Values estimated by a neural network for known or invented materials (not calculations):

crystal	space group	functional	interband imaginary permittivity ε″ at 3 eV
LaNiPdGa	R3m	ML-r2SCAN meta-GGA	9.2
Mn3Al9Zn3Au	P4/mmm	ML-r2SCAN meta-GGA	22.2
Al2PtAu	R-3m	ML-r2SCAN meta-GGA	11.1
PdCu6Ag	P4/mmm	ML-r2SCAN meta-GGA	7.66
AgAu5	Cmmm	ML-r2SCAN meta-GGA	7.40
Sc3TiVInN2	Cmmm	ML-r2SCAN meta-GGA	12.3
EuV(PO4)2	C2/m	ML-r2SCAN+U	0.440
TbCu2Al3	P6/mmm	ML-r2SCAN meta-GGA	17.0
Mg6RhO	C2/m	ML-r2SCAN+rVV10	9.9
Ba7Bi3N2	Cmmm	ML-r2SCAN+rVV10	9.7
Nb3V5	Cmmm	ML-r2SCAN meta-GGA	21.8
Ca2ReCo	R-3m	ML-r2SCAN meta-GGA	9.2
Sc13Si3Te3C6Se3	P-6m2	ML-r2SCAN meta-GGA	9.7
Sc2Cu	Cmcm	ML-r2SCAN meta-GGA	9.0
Sr2Ag5In2	P4/mmm	ML-r2SCAN meta-GGA	5.46
Sr2Cu4GaZn3	P-4m2	ML-r2SCAN meta-GGA	4.31
ScCo3Si2	P6/mmm	ML-r2SCAN meta-GGA	11.2
Ta3C	Immm	ML-r2SCAN meta-GGA	16.3
Ti16Si7B	Pm-3m	ML-r2SCAN meta-GGA	15.0
BaGaAl	P4/nmm	ML-r2SCAN meta-GGA	16.0
ZrMn5RhAu7	R-3m	ML-r2SCAN meta-GGA	12.9
CaCo4P3	P4/mmm	ML-r2SCAN meta-GGA	9.6
ThYPtZn	Amm2	ML-r2SCAN meta-GGA	8.6
SrLaZn	Pnma	ML-r2SCAN meta-GGA	6.22
La3Sc7Pd4	Fm-3m	ML-r2SCAN meta-GGA	9.7
Nb4PdSnN2	Amm2	ML-r2SCAN meta-GGA	16.5
SrPd6Sn12	R-3m	ML-r2SCAN meta-GGA	11.8
Ca2CuSn8	P4/mmm	ML-r2SCAN meta-GGA	8.7
SrSnInGe2	I-4m2	ML-r2SCAN meta-GGA	18.6
La3ZrAl8	R3m	ML-r2SCAN meta-GGA	17.2
Hf5Zr5Cu2C4	Cmc21	ML-r2SCAN meta-GGA	11.6
Au2Y	Immm	ML-r2SCAN meta-GGA	7.9